Surrogate-model predictions

hexagonal Y5Ge3 (0001) on top of monoclinic Nb6C5 (110) by ML-predicted r²SCAN+rVV10 -> work of separation 3.1 J m⁻²